Task: estimate the ML-DFT (r2SCAN) result for a (110)-oriented surface of Sb5O6(PO4) in P212121, #19.
Answer: surface energy per unit area 0.3 J m⁻²

Task: estimate the ML-DFT (PBEsol) result for a (100)-oriented surface of ScCo2B2 in I4/mmm, #139.
Answer: surface energy per unit area 2.9 J m⁻²